Machine-learning estimates, not calculations

Calculations on N on O's site next to a vacancy of Zr in monoclinic ZrO2 (space group P21/c) with estimated DFT-HSE06 yield a pairing energy for neutral defects (> 0 is attractive) of 4.47 eV.
Calculations on the Se-C pair ($\mathrm{Se_{O}}$–$\mathrm{C_{i}}$) in baddeleyite-type HfO$_2$ with ML-estimated DFT-HSE06 yield a pairing energy for Fermi energy at the conduction band edge (> 0 is attractive) of 0.61 eV.
With surrogate DFT-HSE06, we obtain for the Be-Ti pair ($\mathrm{Be_{Al}}$–$\mathrm{Ti_{Al}}$) in sapphire (Al$_2$O$_3$) a pairing energy for Fermi energy at mid-gap (> 0 is attractive) of 0.77 eV.